Values estimated by a neural network for known or invented materials (not first-principles results):

| Compound | Method | Remark | Interface separation energy [J m⁻²] |
|---|---|---|---|
| P21/c As2Se3(010) on Fm-3m LaN(100) | ML-r2SCAN+rVV10 | this method failed a lab check | 0.72 |